Machine-learning estimates, not calculations

Task: estimate the ML-r2SCAN+rVV10 result for a tetragonal NiF₂(100)/orthorhombic KO(010) junction.
Answer: work of separation (WoS) 0.5 J/m^2

Task: estimate the ML-r2SCAN+rVV10 result for a tetragonal TiAl₃(001)/C15 YRh₂(111) junction.
Answer: work of separation (WoS) 3.5 J/m^2

Q: What does ML-r2SCAN+rVV10 give for Pm-3m TbHg(100) on I41/a SrMoO4(001) (remark: this method failed a lab check: work of separation)?
A: The work of separation (WoS) is 1.8 J/m^2.

Task: estimate the ML-r2SCAN+rVV10 result for a cubic PdCu₃(111)/ZrSi2-type HfGe₂(010) junction.
Answer: work of separation (WoS) 3.1 J/m^2

Task: estimate the ML-r2SCAN+rVV10 result for a rhombohedral Bi(0001)/cubic MgAu(111) junction.
Answer: work of separation (WoS) 1 J/m^2

Q: What does ML-r2SCAN+rVV10 give for a fcc Au(100)/orthorhombic Ag₂SO₄(001) junction (remark: this method failed a lab check: work of separation)?
A: The work of separation (WoS) is 1.1 J/m^2.

Q: What does ML-r2SCAN+rVV10 give for a rock-salt TbAs(100)/orthorhombic SrSnO₃(010) junction (remark: this method failed a lab check: work of separation)?
A: The work of separation (WoS) is 2.4 J/m^2.

Task: estimate the ML-r2SCAN+rVV10 result for Sb(0001) bonded to rutile-structured IrO₂(110) (remark: this method has passed no lab check, and failed one on pairs that react).
Answer: interfacial cleavage energy 1.2 J/m^2